Estimated by a model fitted to DFT

We ran ML-estimated r2SCAN+rVV10 on an InNbO4(010)/PtF4(010) junction and found that its ideal work of separation (W_sep) is 1.18 J/m².
When P63/mmc Na3As(0001) on Cccm SrGa2Te4(110) is calculated with ML-estimated r2SCAN+rVV10, the ideal work of separation (W_sep) is 0.63 J/m².
When a V2AlC(0001)/BaF2(110) junction is calculated with ML-estimated r2SCAN+rVV10 (remark: this method failed a lab check: work of separation), the ideal work of separation (W_sep) is 0.61 J/m².
When an InGaN2(110) [wurtzite (10-10)]/PbTi3O7(001) junction is calculated with ML-estimated r2SCAN+rVV10, the ideal work of separation (W_sep) is 1.17 J/m².
When a ZrTe(10-10)/SrN2O6(110) junction is calculated with ML-estimated r2SCAN+rVV10 (remark: this method failed a lab check: work of separation), the ideal work of separation (W_sep) is 0.27 J/m².
We ran ML-estimated r2SCAN+rVV10 on P63mc InN(0001)A on P-3m1 ZrS2(0001) and found that its ideal work of separation (W_sep) is 1.34 J/m².
We ran ML-estimated r2SCAN+rVV10 on a CuBSe2(103)/GaP(110) junction and found that its ideal work of separation (W_sep) is 0.7 J/m².
When a LuIr2(111)/ScPt(110) junction is calculated with ML-estimated r2SCAN+rVV10, the ideal work of separation (W_sep) is 3.85 J/m².